Rough figures, taken from calculations and perturbed at random

| Formula | Symmetry | Case | Theory | Binding energy (positive if they attract) (between neutral defects) [eV] |
|---|---|---|---|---|
| wurtzite AlN | P63mc | Ca on Al's site next to Ge on Al's site | approximate HSE06 | 4.71 |